Rough figures, taken from calculations and perturbed at random.

At the approximate r2SCAN level, the segregation energy at the deepest site for the Ag(Ru) alloy at 450 K is -0.13 eV.
The approximate HSE06+SOC result for the electron barrier from the first layer into the second of the interface of AlAs$_{0.0625}$P$_{0.4375}$Sb$_{0.5}$ with InP grown on InP(001) is -0.43 eV.
[approximate HSE06] The binding energy (positive if they attract) (between neutral defects) for a defect pair of a substitutional Re impurity at the Mo site and a substitutional C impurity at the S site in molybdenite (MoS$_{2}$) (P6$_{3}$/mmc, hexagonal) (remark: the donor level of Re_Mo is probably too deep) is about 0.70 eV.
The approximate HSE06 value of the transition level below conduction band (+3/+1) for a defect pair of a H interstitial defect and a C-site vacancy in zinc-blende SiC (remark: the atom fills the vacancy) is 1.0 eV.
Our approximate r²SCAN+rVV10 with HSE06 band edges estimate of the hole barrier for a BaAg$_{5}$(11$\bar{2}$1) contact on BeS(110) (remark: this method failed a lab check: a barrier's change between two metals on one substrate) is about 2.61 eV.
Property: segregation energy (from the interior of In0.5Ga0.5P); system: tellurium occupying the phosphorus site at the boundary between the In$_{0.5}$Al$_{0.5}$P layer and the underlying In$_{0.5}$Ga$_{0.5}$P(001) (0.78×10¹⁴/cm²); approximate r2SCAN value: 0.12 eV.
Within approximate r2SCAN, the segregation energy (from the interior of GaN) for interstitial H at the In$_{0.25}$Ga$_{0.75}$N/GaN(0001) interface (0.95×10¹⁴/cm²) comes to about -0.6 eV.
Here the valence offset (film less substrate) for a film of BaCl$_{2}$(001) on InSb(111)A is given by approximate r²SCAN+rVV10 with HSE06 band edges as about -3.4 eV.
Next is interstitial Cu at the Ge/Si(111) interface (1.95×10¹⁴/cm²) (remark: another sort of site lies lower), where approximate r2SCAN puts the segregation energy (from the interior of Si) at 0.1 eV.
According to approximate r2SCAN, the migration barrier (in all three dimensions) for V$_\text{O}$-mediated F$_\text{O}$ diffusion in TiO$_{2}$ (I4$_{1}$/amd, tetragonal, anatase, charge state +3) (remark: The guest and the vacancy have formal charges of one sign, so they may repel, and be kept together only by the definition; The lowest form's or the saddle's largest moves, in the smaller cell and then in HSE06, add up to over 0.8 Å, so HSE06's value is less sure) equals about 1.3 eV.
For the segregation energy (from the interior of Ge) of H as an interstitial at the interface of GaAs on Ge(001) (1.55×10¹⁴ per cm²) (remark: another sort of site lies lower), approximate HSE06 yields about -0.11 eV.
The approximate r2SCAN value of the migration barrier (within the (0 0 1) plane) for Mo migration by the interstitial mechanism in ZnO (P63mc, wurtzite, charge +4, unpaired electrons: 2) (remark: In r2SCAN a form with the displaced host atom further from the guest, or the host further rearranged, lies up to 0.8 eV below the lowest compact form) is about 0.59 eV.
If approximate r2SCAN is used for a defect pair of a substitutional Y impurity at the Zr site and a substitutional N impurity at the O site in monoclinic ZrO$_{2}$ (P2$_{1}$/c, monoclinic), the resulting metastable transition level above valence band (+1/0) is about 1.62 eV.
In the approximate PBE0 description of a defect pair of a substitutional La impurity at the Hf site and a substitutional La impurity at the Hf site in ordered Hf$_{0.5}$Zr$_{0.5}$O$_{2}$ (Pc, monoclinic, alloy in an ordered configuration) (remark: the host may rearrange around La_Hf–La_Hf(+2); the host may rearrange around La_Hf–La_Hf(0); La_Hf–La_Hf can rearrange into a lower defect), the transition level above valence band (+2/0) is about 0.8 eV.
For the binding energy (positive if they attract) (Fermi level at mid-gap) for a defect pair of a substitutional Y impurity at the Hf site and a substitutional Ta impurity at the Hf site in m-HfO$_{2}$, the approximate HSE06 value is 0.33 eV.
